Compound & Symmetry & System & Theory & Ionization potential [eV] \\
\hline
C4H16Br6N2Sn & Pnnm, orthorhombic & (011)-oriented surface, from the bulk band edges & ML-r²SCAN & 6.42 \\
lithium sodium tetraborate & Fdd2, orthorhombic & (010)-oriented surface, from the bulk band edges & ML-r²SCAN & 7.71 \\
YAgTeSe & R-3m & (10-14) surface, from the bulk band edges & ML-HSE & 5.42 \\
LiZn2GaO4 & I-42m, tetragonal & (100)-oriented surface, from the bulk band edges & ML-HSE & 7.59 \\